Surrogate-model predictions

cubic CaSe (100) covered by orthorhombic GeF₂ (100)
functional: ML-estimated r2SCAN+rVV10
W_sep: 0.52 J/m²

orthorhombic ZrPtGe (100) covered by tetragonal Mo₂B (001)
functional: ML-estimated r2SCAN+rVV10
W_sep: 4.04 J/m²

orthorhombic YGe (001) covered by orthorhombic CuSe₂ (001)
functional: ML-estimated r2SCAN+rVV10
W_sep: 2.21 J/m²

orthorhombic Mo₂C (010) covered by monoclinic Nb₂Se₃ (101̄)
functional: ML-estimated r2SCAN+rVV10
W_sep: 1.94 J/m²

cubic SrS (100) covered by hexagonal Cr₂AlC (101̄0)
functional: ML-estimated r2SCAN+rVV10
remark: this method failed a lab check: work of separation
W_sep: 0.53 J/m²

rhombohedral CuFeO₂ (011̄2) covered by cubic CdS (110)
functional: ML-estimated r2SCAN+rVV10
W_sep: 0.61 J/m²

rhombohedral RbSmO₂ (101̄4) covered by bct In (001)
functional: ML-estimated r2SCAN+rVV10
remark: this method failed a lab check: work of separation
W_sep: 0.57 J/m²

tetragonal SmSF (001) covered by cubic CoAl (110)
functional: ML-estimated r2SCAN+rVV10
remark: this method failed a lab check: work of separation
W_sep: 1.42 J/m²

thortveitite-type Y₂Si₂O₇ (110)–TiN (001) interface
functional: ML-estimated r2SCAN+rVV10
remark: this method failed a lab check: a work of adhesion's change between two substrates
W_sep: 0.95 J/m²

P4mm PbTiO3(210) on Fm-3m PbS(110)
functional: ML-estimated r2SCAN+rVV10
W_sep: 0.82 J/m²

Pmmn RuB2(100) on Fddd TiSi2(001)
functional: ML-estimated r2SCAN+rVV10
W_sep: 3.76 J/m²

Pm-3n V3Sb(111) on Pbcn Mo2C(101)
functional: ML-estimated r2SCAN+rVV10
W_sep: 5.27 J/m²

Pm-3m NbO(100) on Fm-3m MgS(100)
functional: ML-estimated r2SCAN+rVV10
remark: this method failed a lab check: work of separation
W_sep: 0.99 J/m²

hexagonal MoP (101̄0) covered by orthorhombic perovskite SrNbO₃ (010)
functional: ML-estimated r2SCAN+rVV10
W_sep: 2.02 J/m²

cubic RbF (100) covered by cubic Yb (100)
functional: ML-estimated r2SCAN+rVV10
remark: this method failed a lab check: work of separation
W_sep: 0.62 J/m²

cubic Laves phase YRh₂ (110) covered by cubic ZrRu (110)
functional: ML-estimated r2SCAN+rVV10
W_sep: 3.85 J/m²